crystal  symmetry  theory  remark  lower limit of lattice thermal conductivity [W/m·K]
Sr₄La₂Ge₁₂Pd₃Pt₉  P4/mbm, tetragonal  ML-DFT-r2SCAN  probably metallic, and in good metals electrons carry most of the heat  0.60